Machine-learning estimates, not calculations

estimated r2SCAN+rVV10 gives BaHBr(001) [P4/nmm] with a V5Si3(100) [I4/mcm] overlayer (remark: this method failed a lab check: work of separation) an interfacial work of separation of 1 J/m2.
estimated r2SCAN+rVV10 predicts that AuSn4(001) [Ccce] with a Rh(111) [Fm-3m] overlayer has an interfacial work of separation of 2.7 J/m2.
estimated r2SCAN+rVV10 gives Cr3C2(101) [Pnma] with a CrSb(10-10) [P6_3/mmc] overlayer an interfacial work of separation of 2.5 J/m2.
estimated r2SCAN+rVV10 predicts that CdS(110) [F-43m] with a PdAs2(100) [Pa-3] overlayer (remark: this method failed a lab check: work of separation) has an interfacial work of separation of 0.8 J/m2.
estimated r2SCAN+rVV10 gives InAs(110) [F-43m] with a KPrS2(10-14) [R-3m] overlayer an interfacial work of separation of 0.5 J/m2.
estimated r2SCAN+rVV10 predicts that LiCoO2(10-14) [R-3m] with a Ca(111) [Fm-3m] overlayer (remark: this method failed a lab check: work of separation) has an interfacial work of separation of 2 J/m2.
estimated r2SCAN+rVV10 gives Mo2N(001) [I4_1/amd] with a Mo(110) [Im-3m] overlayer an interfacial work of separation of 4.2 J/m2.
estimated r2SCAN+rVV10 gives V8N(100) [P4_2/mnm] with a Sc2C(0001) [P-3m1] overlayer an interfacial work of separation of 3.2 J/m2.
estimated r2SCAN+rVV10 predicts that CoGe(100) [C2/m] with a NbAs(001) [I4_1md] overlayer has an interfacial work of separation of 3.8 J/m2.
estimated r2SCAN+rVV10 predicts that Be(0001) [P6_3/mmc] with a HoHg(111) [Pm-3m] overlayer has an interfacial work of separation of 2.3 J/m2.
estimated r2SCAN+rVV10 gives Sn(101) [I4_1/amd] with a NdGa2(0001) [P6/mmm] overlayer an interfacial work of separation of 2.1 J/m2.
estimated r2SCAN+rVV10 predicts that Pm-3m SrTiO3(100) on P-1 CaGe2O5(010) has an interfacial work of separation of 1.1 J/m2.
estimated r2SCAN+rVV10 gives CaCO3(10-11) [R-3c] with a PtCoO2(0001) [R-3m] overlayer (remark: this method failed a lab check: work of separation) an interfacial work of separation of 1.5 J/m2.
estimated r2SCAN+rVV10 predicts that I-42m Cu2ZnGeSe4(101) on I-42d ZnGeP2(101) has an interfacial work of separation of 0.9 J/m2.
estimated r2SCAN+rVV10 gives TlErS2(0001) [R-3m] with a GdTaO4(010) [P2/c] overlayer an interfacial work of separation of 0.2 J/m2.
estimated r2SCAN+rVV10 gives IrSi(101) [Pnma] with a Ti3O(10-11) [P-31c] overlayer an interfacial work of separation of 4.4 J/m2.
estimated r2SCAN+rVV10 gives CsBr(110) [Pm-3m] with a ZnTiO3(10-14) [R-3] overlayer an interfacial work of separation of 0.4 J/m2.
estimated r2SCAN+rVV10 gives InGaN2(010) [Pmc2_1] [wurtzite (10-10)] with a Ni5Ge3(110) [C2] overlayer (remark: this method failed a lab check: work of separation) an interfacial work of separation of 2.7 J/m2.
estimated r2SCAN+rVV10 predicts that HfZrO4(001) [P2_1] [ferroelectric hafnia (100)] with a SrTl(100) [Pm-3m] overlayer (remark: this method failed a lab check: work of separation) has an interfacial work of separation of 1.4 J/m2.
estimated r2SCAN+rVV10 gives Tb(10-11) [P6_3/mmc] with a LaGa2(0001) [P6/mmm] overlayer an interfacial work of separation of 2.6 J/m2.
estimated r2SCAN+rVV10 predicts that Ti2O(01-11) [P-3m1] with a Zr3O(10-11) [R-3c] overlayer has an interfacial work of separation of 2.8 J/m2.
estimated r2SCAN+rVV10 gives Fm-3m CoSi2(110) on P-6m2 TaN(10-10) an interfacial work of separation of 2.3 J/m2.
estimated r2SCAN+rVV10 predicts that Pm-3n Nb3Au(110) on Pm-3m NbRh3(100) has an interfacial work of separation of 4.9 J/m2.
estimated r2SCAN+rVV10 gives Li2Se(110) [Fm-3m] with a Cr(100) [Im-3m] overlayer (remark: this method failed a lab check: work of separation) an interfacial work of separation of 0.9 J/m2.
estimated r2SCAN+rVV10 gives RbMnF3(100) [Pm-3m] with a ZnGa2O4(100) [Fd-3m] overlayer an interfacial work of separation of 1.5 J/m2.
estimated r2SCAN+rVV10 gives Pnma FeB(110) on Im-3m Ta(110) an interfacial work of separation of 4.3 J/m2.
estimated r2SCAN+rVV10 gives R-3m Bi(0001) on Fm-3m Co2MnGa(110) an interfacial work of separation of 1.2 J/m2.
estimated r2SCAN+rVV10 predicts that Y4C5(100) [Pbam] with a TiTc(100) [Pm-3m] overlayer has an interfacial work of separation of 2.4 J/m2.
estimated r2SCAN+rVV10 gives NaCl(110) [Fm-3m] with a BaNbO3(110) [Pm-3m] overlayer (remark: this method failed a lab check: work of separation) an interfacial work of separation of 1.1 J/m2.
estimated r2SCAN+rVV10 gives BN(0001) [P6_3/mmc] with a ThN(111) [Fm-3m] overlayer (remark: this method failed a lab check: work of separation) an interfacial work of separation of 0.5 J/m2.
estimated r2SCAN+rVV10 gives W(110) [Im-3m] with a TbMg(111) [Pm-3m] overlayer an interfacial work of separation of 3.2 J/m2.
estimated r2SCAN+rVV10 gives Ca2AsI(0001) [R-3m] with a Ni(100) [Fm-3m] overlayer (remark: this method failed a lab check: work of separation) an interfacial work of separation of 0.6 J/m2.